La2Be2SnBPt22 [I4/mmm, no. 139], (001) facet by ML-r²SCAN -> surface energy 1.52 J/m²
Al2YH3F7 [C2, no. 5], (20-1) facet by ML-r²SCAN -> surface energy 0.52 J/m²
CaBiO2Br [I4mm], (001) surface by ML-r2SCAN+rVV10 -> surface energy 0.42 J/m²
La5Ba [P6/mmm, no. 191], (20-21) facet by ML-r²SCAN -> surface energy 0.62 J/m²